Estimated by a model fitted to DFT

- monoclinic HfO2 (P21/c), S on O's site next to interstitial Fe: ML-predicted HSE06 binding energy (S$_\text{O}^{0}$ + Fe$_\text{i}^{2+}$ ⇌ (S$_\text{O}$–Fe$_\text{i}$)$^{2+}$, > 0 is attractive) 0.68 eV